{"formula": "Ba6Ni3P4S8", "sg": "I4/mmm", "xc": "ML-r²SCAN+U", "stiffness matrix element C44 [GPa]": 26.2}